# Approximate values from a learned model for materials that may not exist (not calculations)

We ran ML-r²SCAN on amorphous SiO₂/HfO₂ with a mixed-oxide dipole layer (75% Gd, 25% B) (remark: a learned potential made the glass; this method failed a lab check; the HfO2 is largely crystalline) and found that its threshold shift is -0.36 V.
When the KC₃O₃(201) surface (C2/m, monoclinic) is calculated with ML-r2SCAN+rVV10, the ionization energy is 5.0 eV.